Output of a DFT surrogate for materials that may not exist (not simulated directly):

At the ML-DFT (PBEsol) level, tetragonal CaN6Ni2Y5 (space group P4mm) shows a B0 of 150 GPa.
According to ML-r2SCAN+rVV10, tetragonal CuIn3P2Te2 (space group P-4m2) (remark: without LO-TO splitting) has a maximum zone-center phonon frequency (no LO-TO splitting) of 315 1/cm.
At the ML-r2SCAN meta-GGA level, a cubic Cd2GaPd(1 1 0) slab (space group F-43m) shows a surface formation energy of 0.6 J/m^2.
At the ML-r2SCAN meta-GGA level, orthorhombic CuPt2Zn8 (space group Immm) shows a direction-averaged coefficient of linear thermal expansion (CLTE) at 300 K of 17 10⁻⁶/K.
At the ML-HSE06 + spin-orbit coupling level, the In0.4375Ga0.5625As0.4375Sb0.5625/gallium antimonide heterojunction, pseudomorphic on InAs(001) (remark: this method failed a lab check) shows a ΔEc (GaSb relative to In0.4375Ga0.5625As0.4375Sb0.5625) of 0.5 eV.
At the ML-r2SCAN meta-GGA level, a tetragonal H2PtTl2(1 0 3) slab (space group I4/mmm) shows an energy of oxygen adsorption with the regularized-restored SCAN (r²SCAN) functional of 0.8 eV.
According to ML-r2SCAN meta-GGA, an orthorhombic Ga5IrMg(0 0 1) slab (space group Fmmm) has a surface formation energy of 0.9 J/m^2.
At the ML-r2SCAN with HSE06 band edges level, aluminum nitride (000-1) with an yttrium dicarbide overlayer (remark: this method failed a lab check) shows a φBn of 2.7 eV.